These calculated values have been blurred a little, so none is exact.

The approximate HSE06 pair binding energy (Ba_{Hf}′′ + W_{Hf}′ -> (Ba_{Hf}-W_{Hf})′′′, > 0 is attractive) for Ba at the Hf position adjacent to W at the Hf position (Ba_{Hf}–W_{Hf}) in monoclinic hafnium(IV) oxide (remark: some electrons of Ba_Hf–W_Hf(-3) may be the host's own) is -0.56 eV.
Using approximate r²SCAN, we find that the unrelaxed work of separation for the a-ZrO2/Ta3Al interface (remark: a learned potential made the glass) is 2.67 J m⁻².
Approximate PBE0 | Y at the Zr position adjacent to interstitial H (Y_{Zr}–H_{i}) in hafnium zirconate (Pc, alloy with ordered site occupancy) | pair binding energy (Y_{Zr}′ + H_{i}^{•} -> (Y_{Zr}-H_{i})^{×}, > 0 is attractive) | 0.3 eV
The entry for N at the O position adjacent to N at the O position (N_{O}–N_{O}) in hexagonal lanthanum sesquioxide (P-3m1) (remark: the host may rearrange around N_O–N_O(+8); N_O–N_O(+8) may not be converged; N_O–N_O(+4) may not be converged; a level of N_O–N_O may be missing) records the approximate HSE06 (+8/+4) CTL above the VBM as about 0.44 eV.
Turning to Li on Zn's site next to Li on Zn's site in zinc-blende ZnSe (F-43m), the approximate r²SCAN lowest energy found at a separation of 5.67 Å relative to the nearest-neighbor pair (charge state -2) amounts to about 0.01 eV.
Applied to Fe at the Ga position adjacent to N at the O position (Fe_{Ga}–N_{O}) in β-gallium sesquioxide (remark: the host may rearrange around Fe_Ga–N_O(+4); Fe_Ga–N_O(+4) may not be converged; Fe_Ga–N_O(+2) has rearranged away from the named sites; the host may rearrange around Fe_Ga–N_O(+2)), approximate PBE0 gives the (+4/+2) CTL above the VBM as 1.6 eV.
If approximate HSE06 is used for the Si vacancy adjacent to the Si vacancy (V_{Si}–V_{Si}) in zincblende SiGe (alloy with ordered site occupancy) (remark: v_Si–v_Si(-2) can rearrange into a lower defect; v_Si–v_Si can rearrange into a lower defect), the resulting pair binding energy (V_{Si}′ + V_{Si}′ -> (V_{Si}-V_{Si})′′, > 0 is attractive) is about 0.5 eV.
The band offset CBM(In0.4375Ga0.5625P) − CBM(Ge0.90625Sn0.09375) for Ge1−xSnx (x = 0.09375)/InxGa1−xP (x = 0.4375), strained to Ge (110) (remark: this method failed a lab check: barrier for electrons), according to approximate HSE06+SOC, is 0.07 eV.
This section concerns C at the S position adjacent to Ti at the Mo position (C_{S}–Ti_{Mo}) in molybdenite (moly disulfide) (P6_3/mmc), whose pair binding energy (neutral defects, > 0 is attractive) in approximate HSE06 is 0.50 eV.
The lowest energy found at a separation of 3.64 Å relative to the nearest-neighbor pair (charge state -1) obtained with approximate r²SCAN for C at the N position adjacent to Sc at the Al position (C_{N}–Sc_{Al}) in w-aluminium nitride is about -0.3 eV.
The approximate r²SCAN value of the energy with respect to the main interfacial site when substituting for gallium in the fourth atomic layer of GaAs for Be in place of Ga or In at the interface of In0.5Ga0.5P on GaAs(001) (1.56×10¹⁴ per cm²) is about -0.04 eV.
[approximate HSE06] The energy of segregation from the germanium interior to the interface for a substitutional Se impurity (Ge or Si site) at the Ge-on-Si(001) interface (at a coverage of 1.69 × 10¹⁴ atoms cm⁻²) is about -0.12 eV.
This section concerns Si at the In position adjacent to Si at the In position (Si_{In}–Si_{In}) in CuAu-I ordered InGaAs2 (alloy with ordered site occupancy), whose lowest energy found at a separation of 5.92 Å relative to the nearest-neighbor pair (charge state +2) in approximate r²SCAN is about -0.1 eV.
We consider Cd at the In position adjacent to the In vacancy (Cd_{In}–V_{In}) in cubic indium monophosphide (F-43m) (remark: Cd_In–v_In can rearrange into a lower defect; v_In can rearrange into a lower defect), for which the approximate HSE06 pair binding energy (n-type limit, E_F = E_c, > 0 is attractive) is about -1.1 eV.
The approximate HSE06 data give the pair binding energy (neutral defects, > 0 is attractive) for In at the Ga position adjacent to O at the As position (In_{Ga}–O_{As}) in zincblende gallium monoarsenide as 0.4 eV.
When BiOBr/Bi2Te3 bilayer (remark: this method failed a lab check: barrier for holes) is treated with approximate r²SCAN+rVV10 with HSE06 band edges, the band offset VBM(Bi2Te3) − VBM(BiOBr) is 2.05 eV.
